Machine-learning estimates, not calculations

estimated r2SCAN+rVV10 run on film of TiN(100) [Fm-3m] on YB6(110) [Pm-3m] finished: work per unit area to separate the interface into two free surfaces = 2.3 J m⁻²
estimated r2SCAN+rVV10 run on film of ZrO2(100) [Pca21] on Ca2Si(011) [Pnma] finished: work per unit area to separate the interface into two free surfaces = 1.3 J m⁻²
estimated r2SCAN+rVV10 run on film of Ti5Si4(100) [P41212] on Dy(10-11) [P63/mmc] finished: work per unit area to separate the interface into two free surfaces = 2.9 J m⁻²
estimated r2SCAN+rVV10 run on film of TaRu(101) [P4/mmm] on MoSi2(001) [I4/mmm] finished: work per unit area to separate the interface into two free surfaces = 4.4 J m⁻²